These calculated values have been blurred a little, so none is exact.

At the approximate HSE06 level, the metastable E_c − ε(0/1−) for the H_i–Ca_Zr center in monoclinic ZrO2 is about 4.39 eV.
The approximate HSE06 value of the pairing energy for Al_Ga[0] + F_N[0] -> (Al_Ga-F_N)[0] (energy released on pairing) for the F_N–Al_Ga center in GaN is -0.03 eV.
Within approximate r2SCAN, the energy barrier for three-dimensional migration for Sb_i migration in cuprite Cu2O (q=+1) (remark: The lowest form's or the saddle's largest moves, in the smaller cell and then in HSE06, add up to over 0.8 Å, so HSE06's value is less sure; In HSE06, in the smaller cell, the end of a hop relaxed to below the form that HSE06's barrier counts from, so that barrier may be too low by about 0.2 eV) comes to about 0.82 eV.
Method: approximate HSE06; property: migration barrier along [0 1 0]; structure: Zr_i migration in orthorhombic YF3 (q=+2, unpaired electrons: 2) (remark: If the spin changes on the way, to 0 unpaired electrons, the barrier in r2SCAN could be as low as 1.15 eV, or lower if opposite spins part; If the spin changes on the way, to 0 unpaired electrons, the barrier in HSE06 could be as low as 1.09 eV, or lower if opposite spins part); value: about 1.34 eV.
Modelling the B1 MgO (100)/tetragonal InGaAs2 (001) [zincblende (100)] heterojunction with approximate r2SCAN+rVV10 with HSE06 band edges, one finds that the E_v(MgO) - E_v(InGaAs2) is -3.8 eV.
